Surrogate-model predictions

C in place of one O atom paired with a Co interstitial in ferroelectric orthorhombic HfO2 was studied in ML-estimated HSE06 (remark: shallow levels aren't counted), where its E(+5/+3) − E_VBM equals 2.52 eV.
Within surrogate HSE06, Cd on Al's site next to Ge on Al's site in wurtzite AlN (P63mc) (remark: shallow levels aren't counted) is found to have an energy of the 0/-2 transition above the valence band top of 5.16 eV.
Within ML-estimated HSE06, a Cu_i interstitial paired with interstitial F in sapphire (Al2O3) (remark: shallow levels aren't counted) is found to have a +2/+1 level, VBM-referenced of 1.35 eV.
Within ML-HSE06, Cd occupying one Si site directly beside F substituting for O in α-quartz SiO2 (remark: shallow levels aren't counted) is found to have a transition level above valence band (+1/0) of 0.67 eV.
Within ML-predicted HSE06, Cu on In's site next to N on O's site in bixbyite In2O3 (remark: shallow levels aren't counted) is found to have a ε(+2/+1) referenced to the valence band edge of 1.35 eV.
Cl on O's site next to Re on Zr's site in monoclinic ZrO2 was studied in estimated HSE06 (remark: shallow levels aren't counted), where its ε(+2/+1) − E_V equals 3.31 eV.
O on the C sublattice in the first coordination shell of Ga at a site normally held by C in diamond was studied in ML-HSE06 (remark: shallow levels aren't counted), where its thermodynamic charge transition level (+1/0) from the valence band equals 1.22 eV.
Al on Ge's site next to Mg on Ge's site in α-quartz GeO2 was studied in ML-estimated HSE06 (remark: shallow levels aren't counted), where its location of ε(-2/-3) above the valence band edge equals 4.3 eV.
Within estimated HSE06, the Zn_Ga-Mn_i complex in zinc-blende GaAs (remark: shallow levels aren't counted) is found to have a (+1/0) level measured from the valence band maximum of 0.7 eV.
The 1NN complex of one O atom in an interstitial position with Y substituting for Ga in hexagonal GaN was studied in ML-HSE06 (remark: shallow levels aren't counted), where its ε(+1/0) − E_V equals 0.37 eV.
One H atom in an interstitial position and Si occupying one O site on neighbouring sites in β-Ga2O3 was studied in surrogate HSE06 (remark: shallow levels aren't counted), where its transition level for +5/+3 relative to the VBM equals 1.71 eV.
Within ML-estimated HSE06, one Zn atom in place of a host C atom next to an interstitial C atom in 4H-SiC (remark: shallow levels aren't counted) is found to have a transition level for -1/-2 relative to the VBM of 2.75 eV.